Sc₃Nb₅Al₅Ge₃ in I4mm by ML-r²SCAN -> B0 125 GPa
CrBi7Pb24I3Br21 in Pna21 by ML-r2SCAN+rVV10 -> B0 22 GPa
Y₃MnHo₁₂ in Im-3m by ML-r²SCAN -> B0 40 GPa
Lu₃Te in Amm2 by ML-r²SCAN -> B0 60 GPa